{"formula": "Mg3WO6 (magnesium tungsten oxide)", "sg": "R-3", "case": "substitutional In on the O site (In_O)", "xc": "ML-r²SCAN with HSE06 band edges", "remark": "further charges may be stable", "transition level ε(0/-1) measured from the VBM [eV]": 3.94}
{"formula": "DyZr(CN)6·4H2O", "sg": "Cmcm", "xc": "ML-r²SCAN+rVV10", "conduction-band effective mass [m_e]": 6.2}